AgAlGeTe4 (I-4), Ge on Al's site / ML-HSE06 (remark: further charges may be stable) / trap level Et − Ev (+/0): 0.89 eV
C₃H₄N₄ (P-1) / ML-HSE06 / estimated band-gap energy: 4.14 eV
YNi₃(11-20) surface (R3m) / ML-r2SCAN / WF: 3.74 eV
B2 PrMg(111)/monoclinic Ir₄Si₅(001) stack / ML-r2SCAN+rVV10 (remark: this method failed a lab check) / W_sep: 3.29 J/m²
Cu3SbTe4 (Pmn21) / ML-r2SCAN / estimated band-gap energy: 0.00 eV
Ibam SiS2(010) on P4/nmm BaZrN2(001) / ML-r2SCAN+rVV10 with HSE06 band edges / valence band offset ΔEv (positive if lower in BaZrN₂): -3.08 eV
KTaO₃/Sr₀.₅Pb₀.₅Sn₀.₅Ti₀.₅O₃ heterostructure on SrTiO₃(001) / an ML model of a dielectric-dependent hybrid + spin-orbit coupling (remark: this method failed a lab check) / valence band offset ΔEv (positive if lower in Sr₀.₅Pb₀.₅Sn₀.₅Ti₀.₅O₃): -1.08 eV
GeSi₈C₉ (P6₃cm), substitutional Al on the Si site, in the growth that favours it most / ML-r2SCAN with HSE06 band edges (remark: further charges may be stable) / energy of defect formation with the Fermi level at the gap centre: 0.61 eV